Rough figures, taken from calculations and perturbed at random

With approximate HSE06 hybrid DFT, we obtain for a nearest-neighbor Al$_\text{Hf}$–Ca$_\text{Hf}$ pair in monoclinic HfO$_{2}$ in P2$_{1}$/c (remark: the host may rearrange around Al_Hf–Ca_Hf(0); the host may rearrange around Ca_Hf(0)) an E$_{b}$ for (Al$_\text{Hf}$-Ca$_\text{Hf}$)[0] from Al$_\text{Hf}$[0] + Ca$_\text{Hf}$[0] (energy released on pairing) of 0.82 eV.
With approximate HSE06 hybrid DFT, we obtain for a nearest-neighbor Fe$_\text{Ga}$–Sc$_\text{Ga}$ pair in GaN an E$_{b}$ for (Fe$_\text{Ga}$-Sc$_\text{Ga}$)[0] from Fe$_\text{Ga}$[0] + Sc$_\text{Ga}$[0] (energy released on pairing) of -0.08 eV.
With approximate HSE06 hybrid DFT, we obtain for a nearest-neighbor O$_\text{i}$–O$_\text{i}$ pair in alpha-Al$_{2}$O$_{3}$ an E$_{b}$ for (O$_\text{i}$-O$_\text{i}$)[2-] from O$_\text{i}$[2-] + O$_\text{i}$[0] (energy released on pairing) of 0.46 eV.
Calculations on a nearest-neighbor Mg$_\text{Si}$–O$_\text{C}$ pair in 4H-SiC with approximate HSE06 hybrid DFT yield an E$_{b}$ for (Mg$_\text{Si}$-O$_\text{C}$)[0] from Mg$_\text{Si}$[2-] + O$_\text{C}$[2+] (energy released on pairing) of 3.15 eV.
With approximate HSE06 hybrid DFT, we obtain for a nearest-neighbor C$_\text{O}$–Sc$_\text{Zr}$ pair in monoclinic ZrO$_{2}$ an E$_{b}$ for (C$_\text{O}$-Sc$_\text{Zr}$)[+] from C$_\text{O}$[2+] + Sc$_\text{Zr}$[-] (energy released on pairing) of 0.75 eV.